Estimates for ideal, clean interfaces

tetragonal ZnF2 (101)/wurtzite-derived Mg2PN3 (100) interface | estimated r²SCAN+rVV10 | interfacial work of separation: 2.1 J/m2
fcc Al (111)/rhombohedral As (0001) interface | estimated r²SCAN+rVV10 | interfacial work of separation: 0.6 J/m2
Cmc21 K2S3(110) on P-3m1 HfS2(0001) | estimated r²SCAN+rVV10 | interfacial work of separation: 0.3 J/m2
Pm-3m ThTe(110) on P-3m1 PtSe2(0001) | estimated r²SCAN+rVV10 | interfacial work of separation: 1.3 J/m2
hexagonal WN (10-12)/orthorhombic Cu3Sn (100) interface | estimated r²SCAN+rVV10 | interfacial work of separation: 3.3 J/m2
tetragonal TaAs (001)/orthorhombic BaGeO3 (001) interface | estimated r²SCAN+rVV10 (remark: this method failed a lab check: work of separation) | interfacial work of separation: 1.1 J/m2
rhombohedral LiPb (11-20)/orthorhombic antiperovskite Sr3SiO (010) interface | estimated r²SCAN+rVV10 (remark: this method failed a lab check: work of separation) | interfacial work of separation: 0.8 J/m2
rhombohedral Ti5Al2C3 (0001)/C15 LuIr2 (110) interface | estimated r²SCAN+rVV10 | interfacial work of separation: 5 J/m2
Fd-3m LiZn(110) on Pm-3m Sr3BiN(110) | estimated r²SCAN+rVV10 (remark: this method failed a lab check: work of separation) | interfacial work of separation: 0.9 J/m2
orthorhombic AlInN2 (100) [wurtzite (11-20)]/perovskite CaSnO3 (010) interface | estimated r²SCAN+rVV10 | interfacial work of separation: 3.1 J/m2
MAX-phase Ti2GaN (10-10)/hexagonal Ru2B3 (10-12) interface | estimated r²SCAN+rVV10 | interfacial work of separation: 3.6 J/m2
orthorhombic TiGe2 (010)/tetragonal FePd (001) interface | estimated r²SCAN+rVV10 | interfacial work of separation: 3.5 J/m2
hexagonal Mg (0001)/β-W (100) interface | estimated r²SCAN+rVV10 | interfacial work of separation: 2.9 J/m2
tetragonal TeO2 (110)/orthorhombic TlF3 (101) interface | estimated r²SCAN+rVV10 | interfacial work of separation: 1 J/m2
Al (111) bonded to rock salt-type ZrN (110) | estimated r²SCAN+rVV10 (remark: this method has passed no lab check, and failed one on pairs that react) | interfacial work of separation: 3 J/m2
Pm-3m Pd3Sn(111) on Im-3m Na(100) | estimated r²SCAN+rVV10 | interfacial work of separation: 1.4 J/m2